Within ML-r²SCAN, Ca₄Mg₃U₂InRh₂ [No. 8] is found to have a ħω_p of 1.72 eV.
Within ML-r²SCAN+rVV10, ZnCu2Ge3I10 [P21/c] is found to have a CBM effective mass of 0.58 mₑ.
Ta-doped ZrO₂ glass (21 cation % Ta) was studied in ML-r²SCAN+rVV10 (remark: a learned potential made the glass), where its Young's modulus equals 131 GPa.
C10H12N4OS [P-1] was studied in ML-r²SCAN and r²SCAN+rVV10, where its static εr equals 4.12.
RbGdFeO₃ [No. 11] was studied in ML-r²SCAN+U (remark: without LO-TO splitting), where its highest phonon wavenumber at q = 0 (without LO–TO splitting) equals 633 cm-1.
Within ML-r²SCAN+rVV10 with HSE06 band edges, a Na vacancy in NaMg₂AlTe₄ [No. 121] (remark: further charges may be stable) is found to have a (0/-1) charge transition level above the VBM of 0.64 eV.
Fm-3m RbCl(100) on P-3m1 AgYSe2(10-10) was studied in ML-r²SCAN+rVV10 (remark: this method failed a lab check), where its ideal work of separation equals 0.30 J/m^2.
Zn₂₃Cu₃P₁₄ [No. 6] was studied in ML-r²SCAN, where its enthalpy of formation equals -0.19 eV atom⁻¹.
The ruthenium–tungsten anti-site defect pair in WRuP [No. 62] (charge: 0) was studied in ML-r²SCAN, where its antisite pair formation energy (nearby sites) equals 0.90 eV.
Ca₂SnS₃ [No. 164] was studied in ML-r²SCAN, quasi-harmonic to first order, where its r²SCAN orientation-averaged coefficient of linear thermal expansion at 300 K equals 18.1 ppm/°C.
Hf5CTe3 [Pnma] was studied in ML-r²SCAN, where its incompressibility equals 65 GPa.
tantalum-tellurium-selenium glass (37 at.% Ta, 41 at.% Te and 22 at.% Se) was studied in ML-r²SCAN+rVV10 (remark: a learned potential made the glass), where its mass per unit volume equals 8.24 g/cm^3.
Al₂In₂Ga₂Pd₃Au₃ [No. 119] was studied in ML-GGA-PBEsol, where its bulk resistivity at room temperature equals 10.9 μΩ-cm.
Within ML-r²SCAN+rVV10, Si₃Ge(112) [diamond structure (110)] on top of Ba₂SnO₄(001) (remark: this method failed a lab check) is found to have an ideal work of separation of 1.04 J/m^2.
Within ML-HSE06 with spin–orbit coupling, a Si₀.₁₂₅Ge₀.₈₇₅/Al₀.₃₇₅Ga₀.₆₂₅P₀.₉₃₇₅Sb₀.₀₆₂₅ heterostructure (substrate: Si(001)) (remark: this method failed a lab check) is found to have a hole barrier from Si₀.₁₂₅Ge₀.₈₇₅ into Al₀.₃₇₅Ga₀.₆₂₅P₀.₉₃₇₅Sb₀.₀₆₂₅ of 1.05 eV.
Mg₆GaBi₂ [No. 189] was studied in ML-r²SCAN, where its enthalpy of formation equals -0.18 eV atom⁻¹.
a (211)-oriented Ba₂ZrSiO₆ surface [No. 225] was studied in ML-r²SCAN, where its ionisation energy equals 5.49 eV.
a CaSnO₃/LaGaO₃ heterostructure (substrate: LSAT(001)) was studied in an ML model of a dielectric-dependent hybrid with spin–orbit coupling (remark: this method failed a lab check), where its hole barrier from CaSnO₃ into LaGaO₃ equals -0.64 eV.
Within ML-r²SCAN, amorphous Ge42Zr40W18 oxide (remark: a learned potential made the glass) is found to have a static dielectric constant ε0 of 11.5.
Within ML-r²SCAN, phosphorus-hydrogen glass (95 at.% P and 5 at.% H, ρ = 2.249 g/cm³) (remark: a learned potential made the glass) is found to have a static dielectric constant ε0 of 14.6.
Within ML-r²SCAN, a (111)-oriented Rh₂ZrGa surface [No. 225] is found to have a C adsorption energy (r2SCAN) of 2.47 eV.
Co₅AlB₄ [No. 47] was studied in ML-r²SCAN, where its predicted electronic band gap equals 0.00 eV.
Within ML-r²SCAN+rVV10, Mg₆InGe₂TePt₂ [No. 2] is found to have a ħω_p of 3.49 eV.
Within ML-r²SCAN, a (202̄1)-oriented YAgSn surface [No. 189] is found to have a surface formation energy of 1.13 J/m^2.
a (010)-oriented Sc₅Sb₄ surface [No. 62] was studied in ML-r²SCAN, where its work function φ equals 4.44 eV.
Within ML-r²SCAN+rVV10 with HSE06 band edges, SrS(100) with a TbHg(100) overlayer (remark: this method failed a lab check; 4f levels left out) is found to have a Schottky barrier to the conduction band of 0.13 eV.
a (010)-oriented BaLa₂MnN₄ surface [No. 63] was studied in ML-r²SCAN, where its C adsorption energy (r2SCAN) equals 2.93 eV.
Within ML-r²SCAN with HSE06's shift, amorphous Ge17Ag83 (remark: a learned potential made the glass; this method failed a lab check) is found to have a predicted Tauc gap of 1.87 eV.
SrGeSe2 [Pmc21] was studied in ML-r²SCAN+rVV10, where its average lattice thermal conductivity κL at 300 K without isotope scattering (Boltzmann transport equation, r2SCAN) equals 2.22 W/m·K.
LiSrScN₂ [No. 14] was studied in ML-DD-RSH-CAM with spin-orbit coupling, where its predicted electronic band gap equals 3.57 eV.
amorphous Al58Hf25Si17 oxynitride with 10% N was studied in ML-r²SCAN with HSE06's shift (remark: a learned potential made the glass; this method failed a lab check), where its predicted Tauc gap equals 5.15 eV.
Within ML-r²SCAN, a (101̄)-oriented Ba₆Sr₃Zn surface [No. 11] is found to have a work function φ of 2.39 eV.